formula & space group & case & theory & result \\
\hline
BaV2O6 (barium metavanadate) & Cmc2_1 & T/K = 300 & ML-DFT-r2SCAN & lattice contribution to thermal conductivity in the isotopically pure limit 1.7 W/(m K) \\
AgYSe2 & P-42_1m & - & ML-DFT-r2SCAN & κ_L (avg., isotopically pure, 300 K, r2SCAN-BTE) 1.4 W/(m K) \\
CdCoAs8S62 & Cmcm & at 300 K & ML-r2SCAN+rVV10 & lattice contribution to thermal conductivity in the isotopically pure limit 0.8 W/(m K) \\
BaGd2Ge3O9(TeO3) & P213 & temperature: 300 & ML-DFT-r2SCAN & κ_L (avg., isotopically pure, 300 K, r2SCAN-BTE) 1.5 W/(m K) \\
B22P3S4 & P-3m1 & - & ML-r2SCAN+rVV10 & κ_L (avg., isotopically pure, 300 K, r2SCAN-BTE) 111 W/(m K) \\
Bi3Ba4SbO12 & C2/m & T/K = 300 & ML-DFT-r2SCAN & lattice contribution to thermal conductivity in the isotopically pure limit 1.2 W/(m K) \\
Sr10Ca3Ho2O16 & P-1 & - & ML-DFT-r2SCAN & κ_L (avg., isotopically pure, 300 K, r2SCAN-BTE) 5 W/(m K) \\
Sn3MnLaSr6Te8Se3 & P2_1/m & T/K = 300 & ML-r2SCAN+rVV10 & lattice contribution to thermal conductivity in the isotopically pure limit 1.0 W/(m K) \\
NbRbSe2 & R3m & - & ML-r2SCAN+rVV10 & κ_L (avg., isotopically pure, 300 K, r2SCAN-BTE) 6 W/(m K) \\
GaBa3Ge4AsSe10 & P-1 & T/K = 300 & ML-r2SCAN+rVV10 & lattice contribution to thermal conductivity in the isotopically pure limit 0.6 W/(m K) \\
Tl3ZrSe4 & P-1 & temperature: 300 & ML-r2SCAN+rVV10 & κ_L (avg., isotopically pure, 300 K, r2SCAN-BTE) 0.4 W/(m K) \\
Sr3Fe2O5Cl2 & I4/mmm & at 300 K & ML-r2SCAN+U & lattice contribution to thermal conductivity in the isotopically pure limit 3.1 W/(m K) \\
SrMn3P4O14 & P2_1/c & T/K = 300 & ML-r2SCAN+U & lattice contribution to thermal conductivity in the isotopically pure limit 2.4 W/(m K) \\
HgMgS2 & P3m1 & T/K = 300 & ML-DFT-r2SCAN & lattice contribution to thermal conductivity in the isotopically pure limit 3 W/(m K) \\
Zn3As2 & P-3m1 & - & ML-DFT-r2SCAN & κ_L (avg., isotopically pure, 300 K, r2SCAN-BTE) 1.3 W/(m K) \\
SrLaAlHfO6 & R3 & at 300 K & ML-DFT-r2SCAN & lattice contribution to thermal conductivity in the isotopically pure limit 4 W/(m K) \\